Estimates from a network trained on simulations (not calculations).

| formula | space group | method | mass density [g/cm^3] |
|---|---|---|---|
| rhombohedral RuCo2Ca | R-3m, rhombohedral | ML-r2SCAN meta-GGA | 6.21 |